Approximate values from a learned model for possibly hypothetical materials.

[ML-r2SCAN and HSE06] MnSe4SiZn2 (space group Pmn2_1, No. 31): ε_∞ = 6.1